Estimates for ideal, clean interfaces

I4/mmm La2BiO2(101) on P6/mmm YSi2(11-20); estimated r²SCAN+rVV10; work of interfacial separation: 1.24 J/m2
CoGa (110) grown on MgWO4 (010); estimated r²SCAN+rVV10 (remark: this method failed a lab check: work of separation); work of interfacial separation: 0.55 J/m2